Machine-learning estimates, not calculations

Task: estimate the estimated HSE06 result for the Pd_Si-Cl_i pair in diamond cubic Si in Fd-3m (remark: shallow levels aren't counted).
Answer: distance of the +1/0 level below the conduction band 0.56 eV

Task: estimate the ML-HSE06 result for the C_Si-Cd_Si complex in α-quartz SiO2 (remark: shallow levels aren't counted).
Answer: transition level below conduction band (+1/0) 6.94 eV

Task: estimate the estimated HSE06 result for B on In's site next to Be on In's site in zinc-blende InP (remark: shallow levels aren't counted).
Answer: depth of the +1/-1 level below the CBM 1.28 eV

Q: What does ML-predicted HSE06 give for the Si-on-O substitution directly beside substitutional La on the Hf site in polar orthorhombic HfO2 (remark: shallow levels aren't counted)?
A: The ε(+5/+3) measured down from the conduction band edge is 3.55 eV.

Q: What does estimated HSE06 give for the Ge_Al-O_i complex in rhombohedral LaAlO3 in R-3c (remark: shallow levels aren't counted)?
A: The charge transition level (-1/-2) below the conduction band minimum is 0.23 eV.

Q: What does estimated HSE06 give for interstitial Cu next to interstitial K in C in Fd-3m (remark: shallow levels aren't counted)?
A: The +1/0 level below the conduction band minimum is 2.17 eV.

Q: What does ML-HSE06 give for the As_Ca-I_F pair in fluorite CaF2 (remark: shallow levels aren't counted)?
A: The transition level below conduction band (+1/-1) is 3.91 eV.

Q: What does ML-HSE06 give for nickel substituting for magnesium paired with a manganese interstitial in B1 MgO (remark: shallow levels aren't counted)?
A: The charge transition level (+1/0) below the conduction band minimum is 2.17 eV.

Task: estimate the ML-predicted HSE06 result for Ag on Zn's site next to a vacancy of Zn in zinc-blende ZnSe in F-43m (remark: shallow levels aren't counted).
Answer: -2/-3 level below the conduction band minimum 1.04 eV

Task: estimate the ML-predicted HSE06 result for the Ti_Ga-Na_i complex in wurtzite GaN (remark: shallow levels aren't counted).
Answer: depth of the +2/+1 level below the CBM 0.87 eV

Task: estimate the surrogate HSE06 result for Zr on O's site next to a vacancy of Hf in HfZrO4 in Pc (an ordered alloy) (remark: shallow levels aren't counted).
Answer: transition level below conduction band (+2/0) 2.84 eV

Q: What does ML-predicted HSE06 give for a complex of an Al_In substitution and substitutional Ba on the In sublattice in bixbyite In2O3 in Ia-3 (remark: shallow levels aren't counted)?
A: The +1/0 thermodynamic level below the CBM is 1.98 eV.

Task: estimate the ML-predicted HSE06 result for the Fe-on-Al substitution and Ti substituting for Al on neighbouring sites in wurtzite AlN (remark: shallow levels aren't counted).
Answer: -1/-2 level below the conduction band minimum 0.13 eV

Q: What does estimated HSE06 give for a chromium interstitial next to an extra, interstitial hydrogen atom in β-Si3N4 (remark: shallow levels aren't counted)?
A: The charge transition level (+2/+1) below the conduction band minimum is 4.05 eV.

Q: What does surrogate HSE06 give for the 1NN complex of substitutional Se on the O site with substitutional Y on the Hf site in hafnon, HfSiO4 (remark: shallow levels aren't counted)?
A: The energy of the +2/+1 transition below the conduction band bottom is 6.33 eV.

Q: What does ML-HSE06 give for a vacancy on the Zn sublattice and a single Te atom replacing O side by side in InGaZnO4 in P2/m (an ordered alloy) (remark: shallow levels aren't counted)?
A: The transition level below conduction band (+4/+2) is 2.13 eV.